Rough figures, taken from calculations and perturbed at random

formula & symmetry & case & method & remark & result \\
\hline
germanium oxide & P4$_2$/mnm & diffusion of interstitial Cl, rutile, 1+ charge state & approximate HSE06 & - & migration energy (E$_m$) parallel to [0 0 1] 1.08 eV \\
lithium tantalate & R3c & diffusion of interstitial Pd, rhombohedral, 2+ charge state, unpaired electrons: 2 & approximate r²SCAN & If the spin changes on the way, to 0 unpaired electrons, the barrier in r2SCAN could be as low as 1.75 eV; If the spin changes on the way, to 0 unpaired electrons, the barrier in HSE06 could be as low as 1.71 eV & ΔE$_m$ for 3D migration 2.54 eV \\
magnesia & Fm$\bar{3}$m & diffusion of interstitial K, rock-salt, 1+ charge state & approximate r²SCAN & The lowest form's or the saddle's largest moves, in the smaller cell and then in HSE06, add up to over 0.8 Å, so HSE06's value is less sure & ΔE$_m$ for 3D migration 1.72 eV \\
zinc(II) selenide & F$\bar{4}$3m & vacancy-assisted diffusion of substitutional N on Se sites, zinc-blende, 1+ charge state & approximate HSE06 & - & ΔE$_m$ for 3D migration 2.56 eV \\
nickel monosilicide & Pnma & vacancy-assisted diffusion of substitutional Ga on Ni sites, orthorhombic & approximate r²SCAN & - & migration energy (E$_m$) parallel to [0 1 0] 2.33 eV \\
indium(III) phosphide & F$\bar{4}$3m & vacancy-assisted diffusion of substitutional As on P sites, zinc-blende, 1+ charge state & approximate r²SCAN & - & ΔE$_m$ for 3D migration 2.21 eV \\
zinc(II) oxide & P6$_3$mc & diffusion of interstitial Br, wurtzite, 1+ charge state & approximate HSE06 & In r2SCAN a form with the displaced host atom further from the guest, or the host further rearranged, lies up to 0.2 eV below the lowest compact form & migration barrier in the (0 0 1) plane 0.72 eV \\
Si3N4 & P63/m & C migration by the vacancy mechanism, β-phase, on N's site, paired with a vacancy of N, charge 0 & approximate r²SCAN & In r2SCAN a form with the empty site further from the guest, or the host further rearranged, lies up to 0.4 eV below the lowest compact form; The program warned of excitonic_instability at the lowest form or on the highest hop, so an electronic state may not be the lowest; At the highest saddle the closed shell isn't the lowest electronic state & migration energy along at least the [0 0 1] direction 5.22 eV \\
WS2 & P63/mmc & Zn migration by the interstitial mechanism, bulk 2H, charge 0 & approximate r²SCAN & - & migration barrier in the (0 0 1) plane 0.41 eV \\
gallium(III) arsenide & F$\bar{4}$3m & diffusion of interstitial Br, zinc-blende, 1- charge state & approximate r²SCAN & - & ΔE$_m$ for 3D migration 0.99 eV \\
platinum & Fm$\bar{3}$m & vacancy-assisted diffusion of substitutional Zr on Pt sites, fcc & approximate r²SCAN & - & ΔE$_m$ for 3D migration 1.01 eV \\
hafnium dioxide & Pca2$_1$ & diffusion of interstitial H, polar orthorhombic, 1- charge state & approximate HSE06 & - & migration energy (E$_m$) parallel to [1 0 0] 0.93 eV \\
carbon & Fd$\bar{3}$m & diffusion of interstitial Au, diamond-cubic, 1+ charge state & approximate r²SCAN & - & ΔE$_m$ for 3D migration 4.79 eV \\
silicon carbide & P6$_3$mc & vacancy-assisted diffusion of substitutional Sn on Si sites, 4H, neutral charge state, unpaired electrons: 2 & approximate HSE06 & - & migration barrier in the (0 0 1) plane 6.43 eV \\
ZrSiO4 & I41/amd & Ge migration by the interstitial mechanism, zircon-type, charge 0 & approximate r²SCAN & - & migration energy (E$_m$) parallel to [0 0 1] 0.96 eV \\
silicon & Fd$\bar{3}$m & diffusion of interstitial vanadium, diamond-cubic, 2+ charge state, unpaired electrons: 3 & approximate r²SCAN & - & ΔE$_m$ for 3D migration 1.49 eV \\
TaN & P-6m2 & F migration by the vacancy mechanism, WC-type, on N's site, paired with a vacancy of N & approximate r²SCAN & - & migration barrier in the (0 0 1) plane 3.28 eV \\
ZnTe & F-43m & In migration by the interstitial mechanism, zinc-blende, charge +3 & approximate r²SCAN & In r2SCAN a form with the displaced host atom further from the guest, or the host further rearranged, lies up to 0.9 eV below the lowest compact form & ΔE$_m$ for 3D migration 0.12 eV \\
TiC & Fm-3m & O migration by the interstitial mechanism, rock-salt & approximate r²SCAN & - & ΔE$_m$ for 3D migration 4.45 eV \\
Y2O3 & Ia-3 & P migration by the interstitial mechanism, bixbyite, charge +5 & approximate HSE06 & r2SCAN's barrier changed by -0.50 eV from the smaller supercell to the larger, so it may not be converged in the cell's size & ΔE$_m$ for 3D migration 2.94 eV \\
stannous oxide & P4/nmm & diffusion of interstitial Ta, tetragonal, 3+ charge state & approximate r²SCAN & r2SCAN's barrier changed by +0.70 eV from the smaller supercell to the larger, so it may not be converged in the cell's size & migration barrier in the (0 0 1) plane 1.9 eV \\
GaP & F-43m & Cu migration by the interstitial mechanism, zinc-blende, charge +1 & approximate HSE06 & - & ΔE$_m$ for 3D migration 0.81 eV \\
ordered Hf$_{0.5}$Zr$_{0.5}$O$_2$ & Pc & diffusion of interstitial Ga, ordered ferroelectric, 3+ charge state & approximate r²SCAN & - & migration energy (E$_m$) parallel to [1 0 0] 1.89 eV \\
gallium antimonide & F$\bar{4}$3m & diffusion of interstitial Si, zinc-blende, 2+ charge state & approximate r²SCAN & - & ΔE$_m$ for 3D migration 1.13 eV \\
Al2O3 & R-3c & Ag migration by the interstitial mechanism, corundum, charge +1 & approximate r²SCAN & - & migration barrier in the (0 0 1) plane 1.43 eV \\
scandium(III) oxide & Ia$\bar{3}$ & diffusion of interstitial Mn, bixbyite, 2+ charge state, unpaired electrons: 5 & approximate HSE06 & - & ΔE$_m$ for 3D migration 1.1 eV \\
In2O3 & Ia-3 & Zr migration by the vacancy mechanism, bixbyite, on In's site, paired with a vacancy of In, charge -2 & approximate HSE06 & - & ΔE$_m$ for 3D migration 3.11 eV \\
disilicon dinitride oxide & Cmc2$_1$ & diffusion of interstitial Sb, orthorhombic, 1+ charge state & approximate HSE06 & - & migration energy (E$_m$) parallel to [0 0 1] 1.74 eV \\
titania & I4$_1$/amd & vacancy-assisted diffusion of substitutional Hf on Ti sites, anatase, 4- charge state & approximate r²SCAN & The r2SCAN search in 216 sites also met a path whose top is at only about 2.3 eV & migration barrier in the (1 0 $\bar{1}$) plane 2.81 eV \\
boron nitride & F$\bar{4}$3m & diffusion of interstitial Mg, zinc-blende, 2+ charge state & approximate r²SCAN & - & ΔE$_m$ for 3D migration 1.49 eV \\
NiSi2 & Fm-3m & B migration by the vacancy mechanism, fluorite-type, on Si's site, paired with a vacancy of Si & approximate r²SCAN & - & ΔE$_m$ for 3D migration 1.62 eV \\
zinc(II) sulfide & F$\bar{4}$3m & diffusion of interstitial La, zinc-blende, 3+ charge state & approximate r²SCAN & - & ΔE$_m$ for 3D migration 0.93 eV \\